hexagonal Mg19Si12Sr5 (space group P-62m, #189) | ML-r²SCAN | resistivity times mean free path 290 ×10⁻¹⁶ Ω m²